Machine-learning estimates for materials that may not exist (not calculations)

* Ba8SbTe2AsN2 in P1: ML-r2SCAN+rVV10 elastic stiffness C11 57 GPa